These calculated values have been blurred a little, so none is exact

zircon-type hafnium orthosilicate, H–Al defect pair (H_i–Al_Si) by approximate HSE => binding energy (positive if they attract) (Al_Si(0) + H_i(+1) → Al_Si–H_i(+1)) 0.14 eV
wurtzite AlN (P63mc), C on N's site next to Ge on Al's site by approximate HSE => binding energy (positive if they attract) (Fermi level at mid-gap) 1.32 eV
zinc-blende gallium(III) arsenide, Si–Se defect pair (Si_As–Se_As) by approximate HSE => binding energy (positive if they attract) (between neutral defects) 2.01 eV
α-quartz silicon dioxide, vacancy–As defect pair (Vac_O–As_Si) by approximate HSE => binding energy (positive if they attract) (As_Si(-1) + v_O(0) → As_Si–v_O(-1)) 1.1 eV
beta-gallia, H–Sn defect pair (H_i–Sn_Ga) by approximate HSE => binding energy (positive if they attract) (Fermi level at the host's own trapped hole's level) -0.39 eV
zinc-blende SiGe, O–Sb defect pair (O_i–Sb_Si), ordered alloy by approximate HSE => binding energy (positive if they attract) (between neutral defects) 0.17 eV
HfZrO4 (HZO) (Pc, monoclinic), W–Si defect pair (W_Hf–Si_Hf), ordered alloy by approximate HSE => binding energy (positive if they attract) (between neutral defects) 0.22 eV
monoclinic HfO2 (P21/c), Ba on Hf's site next to Si on Hf's site by approximate HSE (remark: the host may rearrange around Ba_Hf–Si_Hf(0); the host may rearrange around Ba_Hf(0)) => binding energy (positive if they attract) (Ba_Hf(0) + Si_Hf(0) → Ba_Hf–Si_Hf(0)) 1.96 eV
theta-Al2O3 (C2/m), Ga on Al's site next to a vacancy of O by approximate HSE => binding energy (positive if they attract) (Ga_Al(0) + v_O(0) → Ga_Al–v_O(0)) 1.83 eV
ZrSiO4 (I41/amd), N on O's site next to a vacancy of O by approximate HSE => binding energy (positive if they attract) (N_O(0) + v_O(+2) → N_O–v_O(+2)) 0.35 eV
wurtzite gallium(III) nitride, vacancy–Ca defect pair (Vac_N–Ca_Ga) by approximate HSE => binding energy (positive if they attract) (Fermi level at mid-gap) 1.11 eV
MgO (magnesia) (Fm-3m, cubic), H–Ti defect pair (H_i–Ti_Mg) by approximate HSE => binding energy (positive if they attract) (Ti_Mg(0) + H_i(+1) → Ti_Mg–H_i(+1)) 0.8 eV